ML-r2SCAN+rVV10 with HSE06 band edges predicts that Pnma GeSe(100) on F-43m GaAs(110) has an E_v(GeSe) - E_v(GaAs) of 0.01 eV.
ML-r2SCAN+rVV10 with HSE06 band edges gives cubic CdSe(110) on cubic GaAs(110) an E_v(CdSe) - E_v(GaAs) of -0.97 eV.
ML-r2SCAN+rVV10 with HSE06 band edges predicts that Pnna BiTaO4(010) on F-43m ZnS(111)A has an E_v(BiTaO4) - E_v(ZnS) of -1.29 eV.
ML-r2SCAN+rVV10 with HSE06 band edges gives cubic ZnTe(100) on cubic ZnGa2O4(110) an E_v(ZnTe) - E_v(ZnGa2O4) of 3.28 eV.